O5SeSr3Y2 (P4/mmm, No. 123) | ML-r2SCAN (remark: without LO-TO splitting) | highest optical phonon frequency at Γ 681 cm⁻¹
AgH4O4Se2 (P-42m, No. 111) | ML-r2SCAN (remark: without LO-TO splitting) | highest optical phonon frequency at Γ 3287 cm⁻¹
MnNS3 (P-31m, No. 162) | ML-PBEsol+U (remark: without LO-TO splitting) | highest optical phonon frequency at Γ 1187 cm⁻¹
CdN4O2SrW2 (C2, No. 5) | ML-r2SCANh (remark: without LO-TO splitting) | highest optical phonon frequency at Γ 1059 cm⁻¹